Crystal & Space group & System & Method & Remark & Result \\
\hline
La$_3$Mg$_3$SiAgSe$_3$S$_7$ & P2$_1$, No. 4 & - & ML-r2SCAN meta-GGA & - & size of hydrostatic d 2.66 pC/N \\
Rh$_5$ZrAs & P4/mmm, No. 123 & - & ML-r2SCAN meta-GGA & - & interband ε2 (1.25 eV) 30.1 \\
FeLa$_6$Ge$_2$Se$_{14}$ & P3, No. 143 & - & ML-r2SCAN meta-GGA & - & zero point energy 24.1 meV/atom \\
BeGe3Sb7Se19 & Cm & - & ML-r²SCAN+rVV10 & - & elastic constant (C12) 18 GPa \\
Au$_5$MgGe & P4/mmm, No. 123 & - & ML-r2SCAN meta-GGA & - & reflectance (650 nm) 77.9 % \\
SrZrNi2Sb2 & P-3m1 & - & ML-r2SCAN meta-GGA & - & lowest plasma frequency 1.18 eV \\
ZrCa$_6$Se$_8$ & Fm-3m, No. 225 & - & ML-r²SCAN+rVV10 & - & gap slope with pressure -43 meV/GPa \\
MgZn2WO6 & R3 & - & ML-r²SCAN shifted to the HSE06 gap & - & refractive index at 589 nm (across c) 2.20 \\
CoBiW3Au & C2 & - & ML-r2SCAN meta-GGA & - & magnetisation 0.006 T \\
RuSb$_2$ & Pnnm, No. 58 & Fe replacing Sb ($\mathrm{Fe_{Sb}}$), defect formation energy minimized over growth conditions & ML-r²SCAN with HSE06 band edges & further charges may be stable & formation energy with Fermi level at valence band top (charge 0) 2.19 eV \\
Rb2O2 & Immm & - & ML-r²SCAN+rVV10 & - & vibrational free energy (100 K) 32.5 meV/atom \\
ZrSc$_3$Ta$_2$Fe$_3$Ge$_2$Pd$_4$ & R3m, No. 160 & - & ML-GGA-PBEsol & - & Young's modulus 170 GPa \\